Estimated by a model fitted to DFT

According to ML-predicted r2SCAN, Mo interstitial in the 0 charge state in zinc-blende CdTe has an energy barrier for diffusion (excluding formation) of 0.82 eV.
According to estimated HSE06, mobile interstitial Re, q = 0 in YF3 (orthorhombic) has a migration barrier of 1.2 eV.
According to surrogate HSE06, the C_Ge-W_Ge complex in germanium has an association energy for C_Ge(0) + W_Ge(0) → C_Ge–W_Ge(0) of 0.46 eV.
According to ML-predicted HSE06, a complex of an indium atom occupying a zirconium site and strontium replacing a zirconium atom in monoclinic ZrO2 (P21/c) has a complex binding energy for total charge -1 of 0.7 eV.
According to estimated HSE06, a nearest-neighbor pair of C substituting for Hf and Be in place of one Hf atom in polar orthorhombic HfO2 (Pca21) has a binding energy when E_F lies at the conduction band's bottom of -0.7 eV.
According to ML-predicted HSE06, Sb on C's site next to interstitial C in C (Fd-3m) has an association energy for Sb_C(+1) + C_i(0) → Sb_C–C_i(+1) of 1.64 eV.
According to estimated HSE06, the Cl_O-Te_O complex in wurtzite ZnO (P63mc) has an association energy for Cl_O(+1) + Te_O(+1) → Cl_O–Te_O(+2) of -0.22 eV.
According to estimated HSE06, the Y_Si-V_Hf complex in zircon-type HfSiO4 has an energy lowering upon pairing, Y_Si(-1) + v_Hf(-1) → Y_Si–v_Hf(-2) of 1.85 eV.